## ZnSiOx glass (Zn:Si = 89:11)
ML-r²SCAN+rVV10 results
remark: a learned potential made the glass
E: 86 GPa

## Na3Au5S4 in Ccc2, No. 37
ML-DFT-r2SCAN results
formation energy per atom: -0.6 eV/atom

## tetragonal Zn3P2 (001) deposited on rhombohedral RbSmSe2 (0001), coincidence cell 2
ML-r²SCAN+rVV10 with HSE06 band edges results
remark: 4f levels left out
VBO (Zn3P2 relative to RbSmSe2): 0.7 eV

## WSi2 (110)–single-layer PdS2 interface
ML-r²SCAN+rVV10 results
ideal work of separation (unrelaxed): 1.9 J m⁻²

## HfAl2Si in I4/mmm, No. 139
ML-DFT-r2SCAN results
G-modulus: 81 GPa

## Cr(C3H6O)2(SiCN)2 in P-1, No. 2
ML-r²SCAN+rVV10 results
G-modulus: 6 GPa

## Ag2HgSiTe3Se in Cm, No. 8
ML-r²SCAN and r²SCAN+rVV10 results
high-frequency dielectric constant: 11

## Fm-3m SrF2(110) on R-3m AgScO2(11-20)
ML-r²SCAN+rVV10 with HSE06 band edges results
VBO (SrF2 relative to AgScO2): -4.1 eV